Machine-learning estimates, not calculations

With ML-predicted r²SCAN+rVV10, we obtain for Ta3I7(001) with a SrO(100) overlayer a work of separation of 0.25 J/m².

Calculations on RbSmO2(10-14) with an In(110) overlayer with ML-predicted r²SCAN+rVV10 (remark: this method failed a lab check: work of separation) yield a work of separation of 0.57 J/m².